Within ML-r2SCAN, the cerium tin carbide Ce₂SnC₂ in #15 is found to have a bulk modulus B of 58 GPa.